A fitted model's guesses for materials that may not exist:

ML-DFT-r2SCAN gives the (120) surface of Cu1 Ga1 Ir1 Ni1 (space group Pmmm) a work function of 4.80 eV.

ML-DFT-r2SCAN predicts that Y2Ag2Se3S (space group Cm) has an estimated band gap of 1.33 eV.

ML-r²SCAN+rVV10 gives cobalt aluminide (110) in contact with molybdenum monocarbide (10−11) (remark: this method failed a lab check) a work of separation of 3.60 J/m².

ML-DFT-r2SCAN predicts that Ca1 O9 Si4 (space group P-6c2) (temperature: 300) has a mean lattice thermal conductivity with one isotope of each element at 300 K by the Boltzmann equation in r2SCAN of 4.8 W/(m K).

ML-DFT-HSE06 gives Li_Ca in Ca1 Cu1 La1 Se2 Te1 (space group Cmcm) (remark: further charges may be stable) a transition level above valence band (0/-1) of 0.05 eV.

ML-DFT-r2SCAN gives a stack with a mixed oxide of magnesium (75%) and thallium (25%) between amorphous SiO2 and amorphous HfO2 (remark: a learned potential made the glass; this method failed a lab check; the HfO2 is largely crystalline) a threshold shift of -0.613 V.

ML-DFT-r2SCAN predicts that the Pt(Pb) alloy at 400 K has a free energy of segregation to grain boundaries of -0.62 eV.

ML-DFT-r2SCAN gives amorphous Fe48B18Si27Ta7 (remark: a learned potential made the glass) a formation energy of -0.06 eV/atom.

ML-r²SCAN+rVV10 with HSE06 band edges gives the iron(110)/monolayer zirconium diselenide contact (remark: this method failed a lab check) an electron barrier of 0.31 eV.

ML-DFT-r2SCAN predicts that the (0001) surface of La4N3Cl (space group R-3m) has an adsorption energy of C by r2SCAN of 2.74 eV.

ML-r²SCAN+rVV10 predicts that 2L-MgIn2Se4 (remark: this method failed a lab check) has a work of separation of 0.256 J/m².

ML-r²SCAN+rVV10 predicts that a dilute Al solute in Tl (space group R-3m) has a heat of solution from its element of 0.71 eV.

ML-DFT-r2SCAN gives Zr6Ti3CdTe14 (space group P-62m) a formation energy of -0.92 eV per atom.

ML-DFT-PBEsol gives the (110) surface of Ba2 Hf1 O6 Y1 (space group Fm-3m) a surface energy of 1.05 J/m².

ML-DFT-HSE06 gives amorphous As53Ta37Ti10 oxide (remark: a learned potential made the glass) an estimated gap with tail states of 4.43 eV.

ML-DFT-r2SCAN predicts that the (01-12) surface of Ag3 Ca1 (space group R-3m) has a work function of 3.47 eV.

ML-r²SCAN with HSE06 band edges predicts that YGa6 on 6H-SiC(000-1) (remark: this method failed a lab check) has an electron barrier of 2.24 eV.

ML-HSE06 + SOC predicts that an InSb0.3125P0.6875/Ga0.0625In0.9375P heterostructure (substrate: GaSb(001)) (remark: this method failed a lab check) has a hole barrier from the first layer into the second of 0.33 eV.

ML-r²SCAN+rVV10 gives H29C25NCl2O8 (space group P4/nmm) an electron effective mass of 11.4 electron masses.

ML-r²SCAN+rVV10 gives the (20-1) surface of Br2 F1 O1 Ta1 (space group P2_1/c) a surface energy of 0.14 J/m².

ML-DFT-r2SCAN predicts that amorphous SiO2-Y2O3-Al2O3 (molar ratio 95.3:3.1:1.6) (remark: a learned potential made the glass) has an estimated gap with tail states of 5.08 eV.

ML-r²SCAN+rVV10 gives amorphous Se35P31Te22Al12 (remark: a learned potential made the glass) a formation energy of -0.16 eV/atom.

ML-DFT-r2SCAN gives Li2Ni4Ag2Sn (space group Pbcn) a plasma frequency of 3.83 eV.

ML-r²SCAN+rVV10 predicts that amorphous Ag32Si28Ge22Sn18 oxide (remark: a learned potential made the glass) has a formation energy of -1.87 eV/atom.